Learned estimates of DFT results for known or invented materials (not simulated directly):

formula  space group  system  functional  remark  result
amorphous Hf-Al-Si-O (cation ratio Hf:Al:Si = 69:20:11)  -  -  ML-r2SCAN meta-GGA  a learned potential made the glass  static dielectric constant 15.0
amorphous indium-selenium (28 at.% In and 72 at.% Se)  -  -  ML-r2SCAN+rVV10  a learned potential made the glass  Young's modulus 25.9 GPa
Ga0.9375Al0.0625As/Zn0.125Mg0.875S0.875Se0.125, (110) orientation, at the in-plane lattice constant of Ge  -  -  ML-HSE06+SOC  this method failed a lab check  electron barrier from the first layer into the second 0.34 eV
RuV  Pnma  (101) surface  an ML model of the study of adsorption in HSE06 (starting from r2SCAN's structures)  -  adsorption energy of H by HSE06 -0.94 eV
amorphous (Al0.69In0.31)2O3  -  -  ML-r2SCAN+rVV10  a learned potential made the glass  density 4.45 g/cm³
BaCuSi2O6 (Han purple)  I4_1/acd  -  ML-r2SCAN meta-GGA  without LO-TO splitting  highest zone-center phonon frequency 1104 cm⁻¹
TaNb3V2PtN5  P-42m  -  ML-r2SCAN meta-GGA  -  bulk modulus 293 GPa
lutetium titanium germanide (Lu2Ti3Ge5)  C2/m  -  ML-r2SCAN meta-GGA  -  resistivity at 300 K 70 μΩ cm
crystalline Al3Ir on Al2O3  -  -  ML-r2SCAN meta-GGA  a learned potential made the glass; this method failed a lab check  effective work function 3.70 eV
zirconium nickel carbide (Zr6Ni20C13)  P-6  -  ML-r2SCAN, quasi-harmonic to first order  -  mean linear thermal expansion at 300 K by r2SCAN 8.2 10⁻⁶/K
silver lithium rhodium fluoride (AgLiRhF5)  C2/c  -  ML-r2SCAN meta-GGA  -  mean electron effective mass 2.40 electron masses
Zr3Sn2SeO11  P2  -  ML-HSE06 hybrid DFT  -  formation energy -2.43 eV per atom
amorphous Co60Ta24Si16 oxide  -  -  ML-r2SCAN with HSE06's shift  a learned potential made the glass; this method failed a lab check  estimated Tauc gap 4.28 eV
CeO2 (111)–Pt (111) interface  -  -  ML-r2SCAN+rVV10 with HSE06 band edges  -  electron barrier 0.97 eV
nickel gallium oxide (Ni2Ga3O8)  I-4  -  ML-r2SCAN meta-GGA  without LO-TO splitting  highest zone-center phonon frequency 731 cm⁻¹
LaSe/4H-SiC (0001) metal-semiconductor junction  -  -  ML-r2SCAN meta-GGA  -  interface energy 2.10 J/m²
monolayer PtTe2 on Co(0001)  -  -  ML-r2SCAN+rVV10 with HSE06 band edges  this method failed a lab check  electron barrier 0.92 eV
zirconium iron carbide (ZrFeC)  P4_2/mmc  (1 1 0) slab  ML-r2SCAN meta-GGA  -  work function 3.85 eV
1L-ZrSe3 contacted by VS2  -  -  ML-r2SCAN+rVV10  -  unrelaxed work of separation 0.31 J/m²
GaMgSiAs3  Cc  Cu atom occupying a Mg lattice site, at the allowed chemical potentials that minimize its formation energy  ML-r2SCAN with HSE06 band edges  further charges may be stable  formation energy with Fermi level in mid gap 0.21 eV
Mn2SiP2SeS7  C2/c  -  ML-r2SCAN+rVV10  -  mean lattice thermal conductivity with one isotope of each element at 300 K by the Boltzmann equation in r2SCAN 2.90 W/(m K)
scandium magnesium carbide (Sc2MgC)  P6_3/mmc  (10-11) slab  ML-r2SCAN meta-GGA  -  work function 3.21 eV
F-43m ZnS(111)A on I4/mmm SnF4(001)  -  -  ML-r2SCAN+rVV10 with HSE06 band edges  -  valence offset (film less substrate) 4.61 eV
PbGeO3/NaSbO3, (001) orientation, at the in-plane lattice constant of SrZrO3  -  -  an ML model of a dielectric-dependent hybrid+SOC  this method failed a lab check  hole barrier from the first layer into the second 1.23 eV